formula	symmetry	case	functional	remark	trap level Et − Ev (+1/0) [eV]
AgAlCd2Te4	I-42m	Si at the Al position (Si_Al)	ML-HSE06 hybrid DFT	further charges may be stable	1.59
ordered Ga0.75Al0.25N	Pm	S at the N position (S_N)	ML-HSE06 hybrid DFT	further charges may be stable	3.69
As2CaGa2	R-3m	Te at the As position (Te_As)	ML-DD-RSH-CAM	further charges may be stable	0.39
Cs3PbSn2Zn	R-3m	Bi at the Sn position (Bi_Sn)	ML-HSE06 hybrid DFT	further charges may be stable	0.79
Cd2HgMgSe4	I-42m	H in an interstitial position (H_i)	ML-r2SCAN+rVV10 with HSE06 band edges	further charges may be stable	1.58
AgO4VZn	Pnma	Ag antisite on the Zn site (Ag_Zn)	ML-DD-RSH-CAM	further charges may be stable	0.61
Bi2O5Sr2	P21/m	F at the O position (F_O)	ML-r2SCAN with HSE06 band edges	further charges may be stable	2.73
MgSbTe	P213	H in an interstitial position (H_i)	ML-HSE06 hybrid DFT	further charges may be stable	0.67
AsCdInS	R3m	Mg at the In position (Mg_In)	ML-r2SCAN+rVV10 with HSE06 band edges	further charges may be stable	0.01
O16Sn7Zr	P-1	interstitial O (O_i)	ML-r2SCAN with HSE06 band edges	further charges may be stable	0.95
BiF2GaO3Sr	P63/m	O antisite on the F site (O_F)	ML-r2SCAN with HSE06 band edges	further charges may be stable	0.73
Hf3ZrO8	P1	Nb on Hf's site	ML-DD-RSH-CAM	further charges may be stable	4.13